Learned estimates of DFT results.

W on Sb's site in LiSbF6 (R-3) was studied in ML-r²SCAN with HSE06 band edges (remark: further charges may be stable), where its (+1/0) charge transition level above the VBM equals 5.21 eV. Interstitial Sr in SrAgN (P63/mmc) was studied in ML-r²SCAN with HSE06 band edges (remark: further charges may be stable), where its (+1/0) charge transition level above the VBM equals 0.79 eV. H<sub>i</sub> in K<sub>3</sub>BAs<sub>2</sub> (C2/c, monoclinic) was studied in ML-DD-RSH-CAM (remark: further charges may be stable), where its (+1/0) charge transition level above the VBM equals 1.07 eV. V<sub>Se</sub> in HgGa<sub>4</sub>P<sub>4</sub>Se (R3m, rhombohedral) was studied in ML-DD-RSH-CAM (remark: further charges may be stable), where its (+1/0) charge transition level above the VBM equals 0.37 eV. Within ML-HSE06, H<sub>i</sub> in roterbärite (BiCuPdSe<sub>3</sub>) (remark: further charges may be stable) is found to have a (+1/0) charge transition level above the VBM of 0.92 eV. Within ML-r²SCAN+rVV10 with HSE06 band edges, La<sub>Ca</sub> in CaSn<sub>2</sub>F<sub>6</sub> (P-1, triclinic) (remark: further charges may be stable) is found to have a (+1/0) charge transition level above the VBM of 3.31 eV. O<sub>i</sub> in Sn<sub>7</sub>SiO<sub>16</sub> (R-3, rhombohedral) was studied in ML-r²SCAN with HSE06 band edges (remark: further charges may be stable), where its (+1/0) charge transition level above the VBM equals 1.01 eV. Within ML-HSE06, O<sub>N</sub> in C<sub>16</sub>H<sub>15</sub>N<sub>3</sub>O<sub>5</sub> (P-1, triclinic) (remark: further charges may be stable) is found to have a (+1/0) charge transition level above the VBM of 1.14 eV. Within ML-r²SCAN with HSE06 band edges, Co on Cu's site in LiCuO (I4/mmm) (remark: further charges may be stable) is found to have a (+1/0) charge transition level above the VBM of 0.71 eV. Within ML-HSE06, F<sub>S</sub> in Ba<sub>3</sub>Sb<sub>2</sub>S<sub>7</sub> (C2/c, monoclinic) (remark: further charges may be stable) is found to have a (+1/0) charge transition level above the VBM of 1.38 eV. Within ML-HSE06, Se on P's site in B24As3P (R3m) (remark: further charges may be stable) is found to have a (+1/0) charge transition level above the VBM of 2.56 eV. H<sub>i</sub> in AgNb<sub>3</sub>O<sub>8</sub> (Ibam, orthorhombic) was studied in ML-HSE06 (remark: further charges may be stable), where its (+1/0) charge transition level above the VBM equals 2.83 eV. Zn<sub>i</sub> in Ca<sub>2</sub>ZnO<sub>3</sub> (Cmc2<sub>1</sub>, orthorhombic) was studied in ML-r²SCAN with HSE06 band edges (remark: further charges may be stable), where its (+1/0) charge transition level above the VBM equals 3.24 eV. Va<sub>V</sub> in Cs<sub>3</sub>VBi<sub>2</sub>Sb<sub>2</sub>O<sub>12</sub> (C2/c, monoclinic) was studied in ML-HSE06 (remark: further charges may be stable), where its (+1/0) charge transition level above the VBM equals 1.19 eV. Within ML-r²SCAN with HSE06 band edges, Sb on Te's site in K3NbSi9TeS15 (P21/m) (remark: further charges may be stable) is found to have a (+1/0) charge transition level above the VBM of 0.44 eV. Within ML-r²SCAN+rVV10 with HSE06 band edges, interstitial Se in CdHgSe2 (I-42d) (remark: further charges may be stable) is found to have a (+1/0) charge transition level above the VBM of 0.32 eV. Within ML-r²SCAN with HSE06 band edges, Zr on Y's site in Y2O3 (C2/m) (remark: further charges may be stable) is found to have a (+1/0) charge transition level above the VBM of 4.89 eV. F on O's site in BaMoO4 (I41/a) was studied in ML-HSE06 (remark: further charges may be stable), where its (+1/0) charge transition level above the VBM equals 3.98 eV. Interstitial Al in K2LiAlH6 (R-3m) was studied in ML-DD-RSH-CAM (remark: further charges may be stable), where its (+1/0) charge transition level above the VBM equals 3.90 eV. Va<sub>V</sub> in V<sub>2</sub>Pt<sub>3</sub>Se<sub>8</sub> (Pbam, orthorhombic) was studied in ML-HSE06 (remark: further charges may be stable), where its (+1/0) charge transition level above the VBM equals 0.41 eV. H<sub>i</sub> in Ra<sub>3</sub>P<sub>2</sub>S<sub>8</sub> (P-3m1, trigonal) was studied in ML-r²SCAN+rVV10 with HSE06 band edges (remark: further charges may be stable), where its (+1/0) charge transition level above the VBM equals 1.87 eV. Within ML-DD-RSH-CAM, F<sub>Ba</sub> in BaRuF<sub>6</sub> (P-1, triclinic) (remark: further charges may be stable) is found to have a (+1/0) charge transition level above the VBM of 1.67 eV. Within ML-DD-RSH-CAM, As vacancy in InBAs2 (I4mm) (remark: further charges may be stable) is found to have a (+1/0) charge transition level above the VBM of 0.48 eV. Within ML-HSE06, Hf<sub>Cd</sub> in MgCd<sub>3</sub>Se<sub>4</sub> (P-43m, cubic) (remark: further charges may be stable) is found to have a (+1/0) charge transition level above the VBM of 2.02 eV. Within ML-HSE06, Fe<sub>Ta</sub> in SrGaTaO<sub>5</sub> (C2/c, monoclinic) (remark: further charges may be stable) is found to have a (+1/0) charge transition level above the VBM of 0.63 eV. Within ML-HSE06, F<sub>S</sub> in AgHg<sub>2</sub>GaS<sub>4</sub> (I-42m, tetragonal) (remark: further charges may be stable) is found to have a (+1/0) charge transition level above the VBM of 1.19 eV. Interstitial H in Sc2MoO6 (P-31m) was studied in ML-DD-RSH-CAM (remark: further charges may be stable), where its (+1/0) charge transition level above the VBM equals 3.00 eV. Within ML-DD-RSH-CAM, Ni<sub>Cu</sub> in Cu<sub>2</sub>AlBS<sub>4</sub> (I-4, tetragonal) (remark: further charges may be stable) is found to have a (+1/0) charge transition level above the VBM of 1.60 eV. Fe on Si's site in Zn2Si2AsP3 (C2) was studied in ML-r²SCAN with HSE06 band edges (remark: further charges may be stable), where its (+1/0) charge transition level above the VBM equals 0.28 eV. V<sub>O</sub> in MgCO<sub>3</sub> (R-3c, rhombohedral) was studied in ML-r²SCAN with HSE06 band edges (remark: further charges may be stable), where its (+1/0) charge transition level above the VBM equals 2.84 eV. S<sub>Cd</sub> in ZnCdS<sub>2</sub> (P-4m2, tetragonal) was studied in ML-HSE06 (remark: further charges may be stable), where its (+1/0) charge transition level above the VBM equals 0.70 eV. O<sub>i</sub> in SrHf(PO<sub>4</sub>)<sub>2</sub> (P-1, triclinic) was studied in ML-HSE06 (remark: further charges may be stable), where its (+1/0) charge transition level above the VBM equals 1.66 eV.